monolayer WSSe (Se side down) on Ti3C2Cl2
functional: ML-r2SCAN+rVV10
Wad (unrelaxed): 0.3 J m⁻²

monolayer Bi2Se3 on NiSi2(111)
functional: ML-r2SCAN+rVV10
Wad (unrelaxed): 0.5 J m⁻²

monolayer BiOBr on Tl(10-10)
functional: ML-r2SCAN+rVV10
Wad (unrelaxed): 0.3 J m⁻²

NiSi₂(111) contact to 1L PdSe₂
functional: ML-r2SCAN+rVV10
Wad (unrelaxed): 1.8 J m⁻²

monolayer ZrS3 on Pd(110)
functional: ML-r2SCAN+rVV10
Wad (unrelaxed): 2.2 J m⁻²

Ag(110) contact to 1L α-In₂Se₃ (tetrahedral In down)
functional: ML-r2SCAN+rVV10
Wad (unrelaxed): 0.6 J m⁻²

Pd(111) contact to 1L GaS
functional: ML-r2SCAN+rVV10
Wad (unrelaxed): 1.2 J m⁻²

Pd(111) contact to 1L Bi₂Se₃
functional: ML-r2SCAN+rVV10
Wad (unrelaxed): 1.6 J m⁻²

ZrSiSe contact to 1L MoS₂
functional: ML-r2SCAN+rVV10
Wad (unrelaxed): 0.3 J m⁻²

Mo(111) contact to 1L SnSe₂
functional: ML-r2SCAN+rVV10
Wad (unrelaxed): 6.5 J m⁻²

Ti₂CCl₂ contact to 1L SnS₂
functional: ML-r2SCAN+rVV10
Wad (unrelaxed): 0.2 J m⁻²

ZrSiTe contact to 1L PtSe₂
functional: ML-r2SCAN+rVV10
Wad (unrelaxed): 0.3 J m⁻²

monolayer Bi2Se3 on ZrC(100)
functional: ML-r2SCAN+rVV10
Wad (unrelaxed): 0.6 J m⁻²

Zn(0001) contact to 1L WSSe (S side down)
functional: ML-r2SCAN+rVV10
Wad (unrelaxed): 0.4 J m⁻²

Td-WTe₂ contact to 1L ZrSe₂
functional: ML-r2SCAN+rVV10
Wad (unrelaxed): 0.3 J m⁻²

Cu₃Au(111) contact to 1L antimonene
functional: ML-r2SCAN+rVV10
Wad (unrelaxed): 1.1 J m⁻²

ZrC(100) contact to 1L GeS
functional: ML-r2SCAN+rVV10
Wad (unrelaxed): 1.0 J m⁻²

NiAl(110) contact to 1L SnSe
functional: ML-r2SCAN+rVV10
Wad (unrelaxed): 1.2 J m⁻²

Ta(110) contact to 1L GaS
functional: ML-r2SCAN+rVV10
Wad (unrelaxed): 5.0 J m⁻²

PtTe contact to 1L MoSe₂
functional: ML-r2SCAN+rVV10
Wad (unrelaxed): 0.3 J m⁻²

Cd(10-10) contact to 1L BiOCl
functional: ML-r2SCAN+rVV10
Wad (unrelaxed): 0.3 J m⁻²

Rh(110) contact to 1L α-In₂Se₃ (tetrahedral In down)
functional: ML-r2SCAN+rVV10
Wad (unrelaxed): 2.8 J m⁻²

Ti₃C₂Cl₂ contact to 1L BiOI
functional: ML-r2SCAN+rVV10
Wad (unrelaxed): 0.2 J m⁻²

NiSi₂(111) contact to 1L SnS
functional: ML-r2SCAN+rVV10
Wad (unrelaxed): 0.9 J m⁻²